Ta(110) on CdF2(110) (fluorite structure) was studied in ML-r²SCAN+rVV10 (remark: this method failed a lab check), where its separation work equals 2.4 J/m^2.
Pt3Sn(111) on Sc2Si2O7(110) (thortveitite structure) was studied in ML-r²SCAN+rVV10 (remark: this method failed a lab check), where its separation work equals 0.7 J/m^2.
Pt(111) on Ta2C(0001) (anti-CdI2 structure) was studied in ML-r²SCAN+rVV10 (remark: this method failed a lab check), where its separation work equals 6.1 J/m^2.
Within ML-r²SCAN+rVV10, Ir(111) on Ti-ended Ti5Si3(0001) (Mn5Si3 structure) (remark: this method failed a lab check) is found to have a separation work of 5.1 J/m^2.
Within ML-r²SCAN+rVV10, Au(111) deposited on YSi(010) (remark: this method failed a lab check) is found to have a separation work of 2.5 J/m^2.
Within ML-r²SCAN+rVV10, Re(0001) on MoB(112) (α-MoB structure) (remark: this method failed a lab check) is found to have a separation work of 5.1 J/m^2.
Pd(001) deposited on ZrC(001) was studied in ML-r²SCAN+rVV10 (remark: this method failed a lab check), where its separation work equals 3.3 J/m^2.
Ce(001) deposited on baddeleyite-type ZrO2(001) was studied in ML-r²SCAN+rVV10 (remark: this method failed a lab check), where its separation work equals 2.1 J/m^2.
K(110) on SnO2-ended BaSnO3(001) (cubic perovskite structure) was studied in ML-r²SCAN+rVV10 (remark: this method failed a lab check), where its separation work equals 1.4 J/m^2.
Within ML-r²SCAN+rVV10, Rh(111) deposited on tetragonal zirconia-type ZrO2(101) (remark: this method failed a lab check) is found to have a separation work of 1.5 J/m^2.
Within ML-r²SCAN+rVV10, AgMg(110) deposited on BaO-terminated BaSnO3(001) (remark: this method failed a lab check) is found to have a separation work of 0.7 J/m^2.
Within ML-r²SCAN+rVV10, Re(0001) deposited on baddeleyite-type HfO2(111) (remark: this method failed a lab check) is found to have a separation work of 1.6 J/m^2.